Calculated results with some random noise added

Task: estimate the approximate HSE06 result for Ge_i diffusion in O4 Si1 Zr1 (space group I41/amd, tetragonal) (zircon-type, +4 charge state) (remark: r2SCAN's barrier changed by +0.51 eV from the smaller supercell to the larger, so it may not be converged in the cell's size).
Answer: migration barrier (along [0 0 1]) 1.55 eV